Machine-learning estimates, not calculations

surrogate r²SCAN+rVV10 run on cubic Fe(110)/spinel MgIn2S4(100) junction (remark: this method failed a lab check: work of separation) finished: W_sep = 1.8 J m⁻²
surrogate r²SCAN+rVV10 run on P6/mmm VB2(10-12) on R-3m RbTbS2(10-14) (remark: this method failed a lab check: work of separation) finished: W_sep = 1.5 J m⁻²
surrogate r²SCAN+rVV10 run on cubic GaSb(100)/cubic BaSnO3(100) junction finished: W_sep = 1.5 J m⁻²
surrogate r²SCAN+rVV10 run on hexagonal TiB2(10-11)/cubic LuS(100) junction finished: W_sep = 1.8 J m⁻²
surrogate r²SCAN+rVV10 run on orthorhombic NiGe(001)/rhombohedral ZnSnF6(01-12) junction (remark: this method failed a lab check: work of separation) finished: W_sep = 0.6 J m⁻²
surrogate r²SCAN+rVV10 run on orthorhombic ScGe(111)/hexagonal TaB2(0001) junction finished: W_sep = 3.6 J m⁻²
surrogate r²SCAN+rVV10 run on orthorhombic AuSn4(010)/tetragonal MgF2(100) junction (remark: this method failed a lab check: work of separation) finished: W_sep = 0.3 J m⁻²
surrogate r²SCAN+rVV10 run on Ba(110) bonded to WO3(010) (monoclinic tungsten trioxide structure) (remark: this method failed a lab check: a work of adhesion's change between two substrates) finished: W_sep = 2.7 J m⁻²